ML estimates for possibly hypothetical materials (not calculations):

Si0.65625Ge0.34375/Ge on InAs0.375Sb0.625(001) by ML-HSE06 with spin–orbit coupling (remark: this method failed a lab check) => electron barrier from Si₀.₆₅₆₂₅Ge₀.₃₄₃₇₅ into Ge 0.13 eV
gold (space group Fm3̄m, #225), single titanium impurity atom by ML-DFT (r2SCAN) => impurity solution energy relative to its pure element -1.16 eV
Y₂W₂O₉ (space group P2₁/c, #14), Yᵢ center by ML-hybrid DFT (HSE06) (remark: further charges may be stable) => charge-state transition level (0/+) referenced to the VBM 4.05 eV
amorphous Cu75Si25 oxide by ML-r2SCAN+rVV10 (remark: a learned potential made the glass) => modulus of elasticity 70 GPa